Estimates for ideal, clean interfaces

## hexagonal AuSn(10-10) deposited on cubic yttrium dihydride (111)
ML-estimated r2SCAN+rVV10 results
work of separation: 1.3 J/m²